Compound	Space group	System	Method	Formation energy E$_{f}$ [eV]
HfSn3O5	P21/c	neutral O vacancy, O-rich	ML-DFT-r2SCAN	4.67
Lu$_{2}$O$_{23}$Sc$_{3}$Ta$_{3}$Zr$_{4}$	Cm	neutral vacancy on the O sublattice, oxygen-rich environment	ML-PBE0	5.96
CaLa$_{4}$O$_{13}$Si$_{3}$	P6$_{3}$	neutral vacancy on the O sublattice, oxygen-rich environment	ML-DFT-r2SCAN	6.03
Al$_{2}$LaSi$_{2}$	P$\bar{3}$m1	neutral vacancy on the Si sublattice, silicon-rich environment	ML-DFT-r2SCAN	1.73
Sr3CoNbN4	Pnna	neutral Nb vacancy, Nb-rich	ML-DFT-r2SCAN	6.30
CaZn$_{11}$	I4$_{1}$/amd	neutral vacancy on the Zn sublattice, zinc-rich environment	ML-DFT-r2SCAN	0.65
O$_{8}$PbZn$_{6}$	R3	neutral vacancy on the O sublattice, oxygen-rich environment	ML-DFT-r2SCAN	1.94
NSn$_{2}$Ta$_{4}$	Pbam	neutral vacancy on the N sublattice, nitrogen-rich environment	ML-DFT-r2SCAN	2.96
AgLu31O48	R3	neutral O vacancy, O-rich	ML-DFT-r2SCAN	1.86
Ba7Pd6O21	R-3	neutral O vacancy, O-rich	ML-DFT-r2SCAN	-0.04
Co$_{11}$Cr$_{4}$Nb$_{15}$Rh$_{2}$	Cm	neutral vacancy on the Co sublattice, cobalt-rich environment	ML-DFT-r2SCAN	1.75
AgAu$_{4}$Mg$_{12}$	Im$\bar{3}$	neutral vacancy on the Mg sublattice, magnesium-rich environment	ML-DFT-r2SCAN	1.09
Mg4CdSe5	P3m1	neutral Se vacancy, Se-rich	ML-DFT-r2SCAN	2.98
BaSrPdTiO6	F-43m	neutral O vacancy, O-rich	ML-r2SCAN+rVV10	2.02
C$_{24}$H$_{22}$Cl$_{6}$N$_{6}$O$_{4}$Zn	P1	neutral vacancy on the Cl sublattice, chlorine-rich environment	ML-DFT-r2SCAN	2.51
AsLi$_{5}$O$_{5}$	C2/m	neutral vacancy on the O sublattice, oxygen-rich environment	ML-DFT-r2SCAN	3.77
ILaLi$_{2}$Mg$_{3}$O$_{18}$Sc$_{6}$	P1	neutral vacancy on the O sublattice, oxygen-rich environment	ML-DFT-r2SCAN	2.02
Be$_{12}$Cr$_{10}$Ti$_{3}$Zn$_{11}$	R$\bar{3}$	neutral vacancy on the Cr sublattice, chromium-rich environment	ML-DFT-r2SCAN	1.22
MnS$_{2}$Sr	Cmcm	neutral vacancy on the Sr sublattice, strontium-rich environment	ML-r2SCAN+rVV10	6.15
Ge$_{3}$Li$_{2}$Sr$_{14}$Te$_{9}$	R3	neutral vacancy on the Te sublattice, tellurium-rich environment	ML-r2SCAN+rVV10	4.56
Nb$_{3}$Ni$_{4}$O$_{12}$Y	Im$\bar{3}$	neutral vacancy on the O sublattice, oxygen-rich environment	ML-DFT-r2SCAN	4.67
Li$_{2}$N$_{4}$TiZnZr	P3m1	neutral vacancy on the N sublattice, nitrogen-rich environment	ML-DFT-r2SCAN	2.37
Ga3AsTe2Se	Cm	neutral As vacancy, As-rich	ML-DFT-r2SCAN	3.00
Ir$_{4}$Sc$_{3}$Sn	R$\bar{3}$m	neutral vacancy on the Sn sublattice, tin-rich environment	ML-DFT-r2SCAN	1.89